{"compound": "Ba1 N1 Np1 O5", "space_group": "Pmn2₁", "method": "ML-r²SCAN", "effective mass of holes [m0]": 26}
{"compound": "CsScSe2", "space_group": "R-3m", "system": "at 300 K", "method": "ML-r2SCAN+rVV10", "isotopically pure κ_ph [W m-1 K-1]": 3.1}
{"compound": "P63/mmc V2AlC(0001) on Fm-3m CaO(100), fit 2", "method": "ML-r2SCAN+rVV10 with HSE06 band edges", "remark": "this method failed a lab check", "electron Schottky barrier [eV]": 1.4}
{"compound": "As1 Bi1 P1", "space_group": "Imma", "method": "ML-r2SCAN+rVV10", "bulk modulus B_0 [GPa]": 40}
{"compound": "amorphous Ge6Se89Te5", "method": "an ML model of a learned potential", "mass density ρ_m [g/cm3]": 4.1}
{"compound": "SrZrO₃–SrZr₀.₅Ge₀.₅O₃ heterointerface, coherently strained to (001)-oriented BaSnO₃", "method": "an ML model of a dielectric-dependent hybrid + spin-orbit coupling", "remark": "this method failed a lab check", "CBM of SrZr₀.₅Ge₀.₅O₃ relative to SrZrO₃ [eV]": 0.5}
{"compound": "Cs4 Fe3 S5 Sb2 Se4", "space_group": "P-1", "method": "ML-HSE", "electronic contribution to the dielectric constant": 5.0}
{"compound": "YCuAl", "space_group": "P-62m", "system": "(20-21) surface", "method": "ML-r²SCAN", "r²SCAN adsorption energy of CH₃ [eV]": -0.1}
{"compound": "amorphous Nb86Sr14 oxynitride with 18% N", "method": "ML-r2SCAN+rVV10", "remark": "a learned potential made the glass", "material density [g/cm3]": 4.7}
{"compound": "(0 1 0)-oriented N3 Ta1 Zn2 surface", "space_group": "Cmc2₁", "method": "ML-r2SCAN+rVV10", "ionization potential [eV]": 5.2}
{"compound": "Mg2 O8 S1 Sr1 Zr1", "space_group": "P2₁/c", "method": "ML-r²SCAN", "remark": "without LO-TO splitting", "highest optical phonon frequency at Γ [1/cm]": 983}
{"compound": "I1 O6 Rb1 Si1", "space_group": "P312", "method": "ML-r²SCAN", "static k value": 7}
{"compound": "Ag1 F6 Fr2 K1", "space_group": "Fm-3m", "system": "at 300 K", "method": "ML-r²SCAN", "isotopically pure κ_ph [W m-1 K-1]": 1.0}
{"compound": "non-crystalline Si-Mg-Ti-O-N (cation ratio Si:Mg:Ti = 48:44:8, N/(N+O) = 0.22)", "method": "ML-r²SCAN", "remark": "a learned potential made the glass", "formation energy E_f [eV per atom]": -2.5}
{"compound": "amorphous Si96Sr4 oxide", "method": "ML-r²SCAN", "remark": "a learned potential made the glass", "formation energy E_f [eV per atom]": -2.9}
{"compound": "Pt(111) in contact with WO₃(−101)", "method": "ML-r2SCAN+rVV10 with HSE06 band edges", "electron Schottky barrier [eV]": 0.1}
{"compound": "As1 Cu4 La2 P3", "space_group": "P-4m2", "method": "ML-r²SCAN", "bulk modulus B_0 [GPa]": 108}
{"compound": "Ca2HfTiSb2As2", "space_group": "P-6m2", "method": "ML-GGA-PBEsol", "bulk modulus B_0 [GPa]": 71}
{"compound": "Cl2 Te2 Zn3", "space_group": "P-4m2", "method": "an ML model of a calculation of effective masses (r2SCAN on HSE06's structure, without spin-orbit coupling)", "average hole effective mass [m0]": 0.5}
{"compound": "LuOsPd", "space_group": "P63/mmc", "method": "ML-r²SCAN", "ΔH_f [eV per atom]": -0.4}
{"compound": "Cu1 S2 Sb1", "space_group": "Pnma", "system": "interstitial Sb (Sbᵢ), in the growth that favours it most", "method": "ML-r2SCAN+rVV10 with HSE06 band edges", "remark": "further charges may be stable", "defect formation energy at mid-gap [eV]": 2.6}
{"compound": "Ag2 Ge1 Se4 Zn1", "space_group": "I-4", "system": "at 300 K", "method": "ML-r2SCAN+rVV10", "isotopically pure κ_ph [W m-1 K-1]": 0.5}
{"compound": "B6 Ge1 Ta2 Zr2", "space_group": "P-6m2", "method": "ML-r²SCAN", "electrical resistivity at 300 K [μΩ cm]": 14}
{"compound": "Mn", "space_group": "I-43m", "system": "Si in dilute solid solution", "method": "ML-r²SCAN", "impurity solution energy relative to its pure element [eV]": -1.0}